Crystal & Theory & Remark & Predicted optical band gap (Tauc) [eV] \\
\hline
amorphous Hf$_{19.3}$Lu$_{15}$Si$_{4.2}$O$_{45.5}$N$_{16}$ & ML-r²SCAN with HSE06's shift & a learned potential made the glass; this method failed a lab check & 3.92 \\
amorphous Hf$_{19.8}$Al$_{17.6}$O$_{55.7}$N$_{6.9}$ & ML-r²SCAN with HSE06's shift & a learned potential made the glass; this method failed a lab check & 4.63 \\
amorphous GeTeSe (atomic ratio Ge:Te:Se = 7:44:49) & ML-r²SCAN with HSE06's shift & a learned potential made the glass; this method failed a lab check & 0.84 \\
amorphous Ta$_{14.5}$Ge$_{10.5}$Hf$_{5.9}$O$_{69.1}$ & ML-r²SCAN with HSE06's shift & a learned potential made the glass; this method failed a lab check & 4.98 \\
amorphous Ta28Sb25Se47 & ML-r²SCAN with HSE06's shift & a learned potential made the glass; this method failed a lab check & 1.56 \\
amorphous Ti94Ta6 oxynitride with 45% N & ML-r²SCAN with HSE06's shift & a learned potential made the glass; this method failed a lab check & 2.93 \\
amorphous Pb48Zr38Al14 oxide & ML-r²SCAN with HSE06's shift & a learned potential made the glass; this method failed a lab check & 3.18 \\
amorphous Si$_{23}$B$_{8.7}$Al$_{7.9}$O$_{38.6}$N$_{21.7}$ & ML-r²SCAN with HSE06's shift & a learned potential made the glass; this method failed a lab check & 5.43 \\
amorphous Sn31Se69 & ML-r²SCAN with HSE06's shift & a learned potential made the glass; this method failed a lab check & 1.04 \\
amorphous ScGeTe (atomic ratio Sc:Ge:Te = 35:28:37) & ML-r²SCAN with HSE06's shift & a learned potential made the glass; this method failed a lab check & 1.41 \\
amorphous B$_{18.6}$K$_{11.9}$Si$_{11.9}$O$_{57.6}$ & ML-r²SCAN with HSE06's shift & a learned potential made the glass; this method failed a lab check & 6.69 \\
amorphous GeSiTeS (atomic ratio Ge:Si:Te:S = 26:12:48:14) & ML-r²SCAN with HSE06's shift & a learned potential made the glass; this method failed a lab check & 0.73 \\
amorphous ZrSbSeS (atomic ratio Zr:Sb:Se:S = 14:13:67:6) & ML-r²SCAN with HSE06's shift & a learned potential made the glass; this method failed a lab check & 1.40 \\
amorphous GaGeAsSe (atomic ratio Ga:Ge:As:Se = 20:21:15:44) & ML-r²SCAN with HSE06's shift & a learned potential made the glass; this method failed a lab check & 1.11 \\
amorphous GeTeS (atomic ratio Ge:Te:S = 29:34:37) & ML-r²SCAN with HSE06's shift & a learned potential made the glass; this method failed a lab check & 0.95 \\
amorphous Hf$_{27.6}$Si$_{8.2}$Y$_{3.1}$O$_{30.5}$N$_{30.5}$ & ML-r²SCAN with HSE06's shift & a learned potential made the glass; this method failed a lab check & 3.50 \\
amorphous SbBTeS (atomic ratio Sb:B:Te:S = 31:23:8:38) & ML-r²SCAN with HSE06's shift & a learned potential made the glass; this method failed a lab check & 1.08 \\
amorphous Al$_{21.8}$Y$_{13.1}$Ta$_{4.7}$O$_{53.2}$N$_{7.3}$ & ML-r²SCAN with HSE06's shift & a learned potential made the glass; this method failed a lab check & 4.57 \\
amorphous Sn$_{22.4}$Ga$_{7.5}$Lu$_{3.2}$In$_{2.5}$O$_{64.5}$ & ML-r²SCAN with HSE06's shift & a learned potential made the glass; this method failed a lab check & 2.51 \\
amorphous WTeSe (atomic ratio W:Te:Se = 16:20:64) & ML-r²SCAN with HSE06's shift & a learned potential made the glass; this method failed a lab check & 1.20 \\
amorphous Te39In16Se45 & ML-r²SCAN with HSE06's shift & a learned potential made the glass; this method failed a lab check & 0.80 \\
amorphous La$_{16.4}$Ba$_{12}$Si$_{11.6}$O$_{59.9}$ & ML-r²SCAN with HSE06's shift & a learned potential made the glass; this method failed a lab check & 5.37 \\
amorphous Sb55Se19Te19S7 & ML-r²SCAN with HSE06's shift & a learned potential made the glass; this method failed a lab check & 0.55 \\
amorphous Ag18Si9Se51Te22 & ML-r²SCAN with HSE06's shift & a learned potential made the glass; this method failed a lab check & 0.70 \\
amorphous La$_{24.5}$Nb$_{8.3}$Ti$_{3.2}$O$_{64}$ & ML-r²SCAN with HSE06's shift & a learned potential made the glass; this method failed a lab check & 4.65 \\
amorphous In$_{17.2}$Sn$_{12.1}$W$_{5.2}$O$_{65.5}$ & ML-r²SCAN with HSE06's shift & a learned potential made the glass; this method failed a lab check & 3.06 \\
amorphous Ta$_{19.2}$Mg$_{16.4}$O$_{64.4}$ & ML-r²SCAN with HSE06's shift & a learned potential made the glass; this method failed a lab check & 4.95 \\
amorphous GeSbS (atomic ratio Ge:Sb:S = 41:21:38) & ML-r²SCAN with HSE06's shift & a learned potential made the glass; this method failed a lab check & 0.56 \\
amorphous Zn57Si25W18 oxide & ML-r²SCAN with HSE06's shift & a learned potential made the glass; this method failed a lab check & 4.23 \\
amorphous Hf$_{26.6}$Y$_{9.8}$O$_{54.6}$N$_{8.9}$ & ML-r²SCAN with HSE06's shift & a learned potential made the glass; this method failed a lab check & 4.12 \\
amorphous Ta$_{16.4}$Zn$_{14}$Nb$_{3.1}$Ga$_{1.4}$O$_{65}$ & ML-r²SCAN with HSE06's shift & a learned potential made the glass; this method failed a lab check & 4.52 \\
amorphous TiGeSiAs (atomic ratio Ti:Ge:Si:As = 68:14:10:8) & ML-r²SCAN with HSE06's shift & a learned potential made the glass; this method failed a lab check & 2.96 \\